Calculated results with some random noise added

## ZnS (zinc sulfide) (F-43m), interstitial silver (Ag_i) diffusion, zinc-blende, 1+ charge state
approximate r2SCAN results
migration barrier (in all three dimensions): 0.13 eV